Approximate values: calculated results with some random noise added.

The short answer is that the approximate r2SCAN meta-GGA E(d = 4.06 Å) − E(nearest pair) for q = +2 (lowest found) for F on O's site next to F on O's site in ZrSiO4 (I41/amd) is about 0.21 eV.
For a F–F defect pair (FO–FO) in α-SnO, we find the approximate r2SCAN meta-GGA E(d = 3.81 Å) − E(nearest pair) for q = +2 (lowest found) to be 0.4 eV.
Approximate r2SCAN meta-GGA predicts the E(d = 4.54 Å) − E(nearest pair) for q = -2 (lowest found) for a Li–P defect pair (LiGa–PN) in GaN (remark: Li_Ga–P_N can rearrange into a lower defect) to be about 0.07 eV.
Modelling a Zr–Zr defect pair (ZrIn–ZrIn) in cubic In₂O₃ with approximate r2SCAN meta-GGA, one finds that the E(d = 5.08 Å) − E(nearest pair) for q = +2 (lowest found) is about 0.2 eV.
Turning to a Mg–vacancy defect pair (MgTi–VO) in anatase TiO₂ (I4₁/amd, tetragonal), the approximate r2SCAN meta-GGA E(d = 3.87 Å) − E(nearest pair) for q = 0 (lowest found) amounts to 0.27 eV.
Result for a Si–Sn defect pair (SiC–SnC) in diamond (C), approximate r2SCAN meta-GGA level, E(d = 2.52 Å) − E(nearest pair) for q = 0 (lowest found): about -3.6 eV.
What does approximate r2SCAN meta-GGA give for the E(d = 3.97 Å) − E(nearest pair) for q = +1 (lowest found) of a N–vacancy defect pair (NO–VO) in anatase TiO₂ (I4₁/amd, tetragonal) (remark: N_O–v_O(+1) is lower with its parts further apart; a level of N_O–v_O may be missing)? about 0.23 eV.
For the E(d = 3.65 Å) − E(nearest pair) for q = +2 (lowest found) for Cl on O's site next to Sn on Ga's site in beta-Ga2O3 (C2/m), the approximate r2SCAN meta-GGA value is about -0.72 eV.
The approximate r2SCAN meta-GGA prediction for the E(d = 3.26 Å) − E(nearest pair) for q = -1 (lowest found) of F on O's site next to Sr on Hf's site in HfO2 (Pca21) is about 0.50 eV.
If you need the E(d = 3.23 Å) − E(nearest pair) for q = -2 (lowest found) for an As–Li defect pair (AsN–LiGa) in GaN (remark: As_N–Li_Ga can rearrange into a lower defect), approximate r2SCAN meta-GGA gives 0.17 eV.
Using approximate r2SCAN meta-GGA, we find that the E(d = 4.56 Å) − E(nearest pair) for q = -2 (lowest found) for an Y–Y defect pair (YZr–YZr) in baddeleyite (ZrO₂) is 0.08 eV.
The approximate r2SCAN meta-GGA prediction for the E(d = 4.4 Å) − E(nearest pair) for q = +1 (lowest found) of a P–Ti defect pair (PC–TiSi) in 4H-SiC is 0.52 eV.
For reference, the approximate r2SCAN meta-GGA E(d = 4.98 Å) − E(nearest pair) for q = 0 (lowest found) for a F–In defect pair (FO–InHf) in monoclinic HfO₂ is 0.42 eV.
If approximate r2SCAN meta-GGA is used for a S–Zn defect pair (SAs–ZnGa) in CuAu-type InGaAs₂ (atomically ordered alloy), the resulting E(d = 4.84 Å) − E(nearest pair) for q = 0 (lowest found) is about 0.30 eV.
